Crystal & Method & Density [g/cm³] \\
\hline
amorphous Ge27Si11S62 & an ML model of a learned potential & 2.55 \\
Mg$_{0.42}$Al$_{0.38}$Sc$_{0.2}$O$_{1.29}$ glass & an ML model of a learned potential & 3.15 \\
amorphous Fe66Sr34 oxide & an ML model of a learned potential & 4.24 \\
silicon strontium yttrium oxynitride glass (Si$_{0.43}$Sr$_{0.43}$Y$_{0.14}$O$_{1.091}$N$_{0.273}$) & an ML model of a learned potential & 3.90 \\